Estimated by a model fitted to DFT

| Crystal | Space group | Case | Functional | Result |
|---|---|---|---|---|
| bixbyite In<sub>2</sub>O<sub>3</sub> | - | C<sub>O</sub>–S<sub>O</sub> | ML-predicted HSE | binding energy (neutral pair from neutral constituents, > 0 is attractive) 0.86 eV |
| wurtzite GaN | No. 186 | As<sub>N</sub>–Na<sub>Ga</sub> | ML-predicted HSE | binding energy (As<sub>N</sub>[1+] + Na<sub>Ga</sub>[0] ⇌ (As<sub>N</sub>-Na<sub>Ga</sub>)[1+], > 0 is attractive) 1.99 eV |
| zinc selenide ZnSe | No. 216 | W diffusing interstitially, zinc-blende, charge state +1 | surrogate HSE | migration barrier 0.95 eV |
| C | Fd-3m | N on C's site next to vanadium (V, which isn't a vacancy) on C's site | surrogate HSE | binding energy (N<sub>C</sub>[1+] + vanadium<sub>C</sub>[1+] ⇌ (N<sub>C</sub>-vanadium<sub>C</sub>)[2+], > 0 is attractive) 0.44 eV |